Calculated results with some random noise added

## monoclinic HfO2, nearest-neighbor pair of substitutional Zr on the Hf sublattice and a F_O substitution
approximate HSE06 results
neutral complex dissociation energy: -0.08 eV

## alpha-Al2O3, La on Al's site next to Zr on Al's site
approximate HSE06 results
pair binding energy at total charge +3: -0.04 eV

## diamond cubic Si (Fd-3m), interstitial F beside a F_i interstitial
approximate HSE06 results
charge-conserving binding energy for F_i(+1) + F_i(+1) → F_i–F_i(+2): -0.03 eV

## 4H-silicon carbide (P6$_3$mc, #186), vanadium substituting for Si adjacent to P substituting for C
approximate DFT-HSE06 results
binding energy for P$_{\mathrm{C}}$ (q = +1) + vanadium$_{\mathrm{Si}}$ (q = -1) → (P$_{\mathrm{C}}$–vanadium$_{\mathrm{Si}}$) (q = 0) (energy cost of separating the pair): 1.03 eV

## C, Mn_i, q = +1, diamond-cubic
approximate r2SCAN results
activation energy for migration (in all three dimensions): 1.42 eV

## wurtzite GaN (P63mc), C on Ga's site next to P on N's site
approximate HSE06 results
remark: C_Ga–P_N(+5) may not be converged; C_Ga–P_N can rearrange into a lower defect
binding energy (positive if they attract) (C_Ga(+2) + P_N(+1) + 2 h⁺ → C_Ga–P_N(+5)): 2.99 eV

## wurtzite AlN (P63mc), complex of a vacant Al site and interstitial H at nearest-neighbour separation
approximate HSE06 results
remark: v_Al can rearrange into a lower defect
association energy for v_Al(-2) + H_i(+1) → v_Al–H_i(-1): 4.02 eV

## α-quartz SiO2, Ge_i in the +2 charge state
approximate r2SCAN results
migration barrier (along [0 0 1]): 0.94 eV